AgIr(SeO4)2 (Pm) was studied in ML-r2SCAN+U, where its electron effective mass m* equals 0.7 m₀.
Within ML-r2SCAN+rVV10, CsSn2BrTe4 (I4/mcm) is found to have an electron effective mass m* of 0.3 m₀.
Within ML-r2SCAN, NaAt (P-6m2) is found to have an electron effective mass m* of 0.21 m₀.
NaHfTi2AgBi2O10 (Cc) was studied in ML-r2SCAN+rVV10, where its electron effective mass m* equals 1.2 m₀.
Within ML-r2SCAN, Ag2CdGeTe2O2 (C2) is found to have an electron effective mass m* of 0.14 m₀.
triclinic Mn3Fe2Pt(PO4)6 (P1) was studied in ML-r2SCAN+U, where its electron effective mass m* equals 2.6 m₀.
Within ML-r2SCAN, cubic Rb7Ag8Ge7F43 (Fd-3m) is found to have an electron effective mass m* of 0.6 m₀.
triclinic C14H22Cl4P4 (P-1) was studied in ML-r2SCAN+rVV10, where its electron effective mass m* equals 3 m₀.
K2Zn2WO6 (C2/m) was studied in ML-r2SCAN, where its electron effective mass m* equals 1.6 m₀.
Within ML-r2SCAN+U, triclinic VSn2Mo2O11 (P-1) is found to have an electron effective mass m* of 3 m₀.
hexagonal CsRu(SO4)2 (P63/mmc) was studied in ML-r2SCAN+U, where its electron effective mass m* equals 13 m₀.
monoclinic B17F20Br2O (P21) was studied in ML-r2SCAN+rVV10, where its electron effective mass m* equals 4 m₀.
SbTe2IO12 (P-1) was studied in ML-r2SCAN+rVV10, where its electron effective mass m* equals 0.5 m₀.
hexagonal KPbAs (P63mc) was studied in ML-r2SCAN+rVV10, where its electron effective mass m* equals 0.25 m₀.
Within ML-r2SCAN, triclinic YTmPH2BrO6 (P1) is found to have an electron effective mass m* of 1.1 m₀.
triclinic C26H30Cu2N4O10 (P-1) was studied in ML-r2SCAN+rVV10, where its electron effective mass m* equals 17 m₀.
Within ML-r2SCAN, orthorhombic Y4AlTlO10 (Ibam) is found to have an electron effective mass m* of 0.9 m₀.
Within ML-r2SCAN+rVV10, Zn4Te3Se (R3m) is found to have an electron effective mass m* of 0.14 m₀.
Within ML-r2SCAN+rVV10, monoclinic KLi2Cd3Cl9 (C2) is found to have an electron effective mass m* of 0.5 m₀.
Within ML-r2SCAN+rVV10, monoclinic C8H8Br2N2 (P21/c) is found to have an electron effective mass m* of 4 m₀.
monoclinic Ga2Hf2O7 (C2/m) was studied in ML-r2SCAN, where its electron effective mass m* equals 0.4 m₀.
Within ML-r2SCAN, monoclinic Hf3Co3Sn3N13 (C2/m) is found to have an electron effective mass m* of 1.4 m₀.
monoclinic Rb2CsNpO4 (C2/m) was studied in ML-r2SCAN, where its electron effective mass m* equals 11 m₀.
Ag2Cu3(P2O7)2 (P-1) was studied in ML-r2SCAN+U, where its electron effective mass m* equals 24 m₀.
Within ML-r2SCAN+rVV10, trigonal Ca5Bi2Te2S6 (P-3m1) is found to have an electron effective mass m* of 0.3 m₀.
Within ML-r2SCAN, La2AgIrO6 (R-3) is found to have an electron effective mass m* of 4 m₀.
Within ML-r2SCAN+rVV10, monoclinic ordered K0.5Rb1.5TlBr3 (P21/c) is found to have an electron effective mass m* of 0.7 m₀.
SrAgScSe3 (C2/m) was studied in ML-r2SCAN+rVV10, without spin-orbit coupling, over all directions, where its electron effective mass m* equals 0.5 m₀.
Cs9Li2P6Se2S3 (P-62m) was studied in ML-r2SCAN+rVV10, where its electron effective mass m* equals 1.2 m₀.
Ra3Ca6B6As8N4 (Immm) was studied in ML-r2SCAN, where its electron effective mass m* equals 0.6 m₀.
LiSr2Cd2Sb3 (Pnma) was studied in ML-r2SCAN+rVV10, where its electron effective mass m* equals 0.3 m₀.
monoclinic C8H6Cd2I4N4 (P21/c) was studied in ML-r2SCAN+rVV10, where its electron effective mass m* equals 9 m₀.